Estimates, from a fitted model

Columns: ML-estimated heat of formation [eV/atom]; ML-estimated volume per atom [Å^3]
Br8 O6 Th1, -0.9, 25.1
AcI3, -1.9, 40.7
Gd4 O26 Si7 Th3, -3.6, 12.91
Br8 Rb3 U1, -1.8, 36.9
Ge1 Po1, -0.15, 29.0
Am1 Cl2, -2.4, 26.5
UAl5, -0.24, 18.90
O5 Re1 U1, -2.5, 13.97
plutonium disulfide (PuS2), -1.9, 20.7
Mg1 Th1, -0.06, 28.8
Np2S5, -1.5, 20.9
Po1 S2, -0.05, 25.9
P1 Th3, -0.8, 27.9
Cl6 Li1 Pu1 Rb2, -2.3, 28.7
ThBr0.92O0.43F0.08, -2.4, 25.1
Y2.79Th0.21Fe5O12, -2.6, 11.95
Y2.99U0.01Cu5O12, -2.0, 11.26
strontium plutonate (SrPuO3), -3.4, 15.48
Nb3 Sn10 U15, -0.29, 24.7
monoclinic U0.55Ge2.45O6 (C2/m, #12), -2.3, 11.87
Ba4 O10 Sc2 U1, -3.5, 16.15
Np2 Te5, -1.0, 29.1
Br5 Cu6 Ga3 I21 Pa1, -0.61, 36.4
neptunium diselenide (NpSe2), -1.6, 23.5
K9 Mo2 Np3 O16, -2.5, 17.08
Ge1 Pu3 Te9 Tl2, -0.9, 32.2
Y2.94Th0.06Mn5C12, -0.18, 11.16
Co4 Ge1 O15 U3, -2.4, 12.18
monoclinic Np1 Ta4 (C2/m, #12), -0.04, 19.86